Approximate values from a learned model for known or invented materials (not calculations)

orthorhombic Fr3PaS4 (space group Cmmm) by ML-r2SCAN+rVV10 -> vibrational free energy (600 K) -227 meV/atom
monoclinic Na2RuO3 (space group C2/m) by ML-r2SCAN+rVV10 -> vibrational free energy (600 K) -46 meV/atom
rhombohedral Ag6ZnF12 (space group R-3) by ML-r²SCAN -> vibrational free energy (600 K) -151 meV/atom
Sb2HgS4 (space group Pbca) by ML-r2SCAN+rVV10 -> vibrational free energy (600 K) -182 meV/atom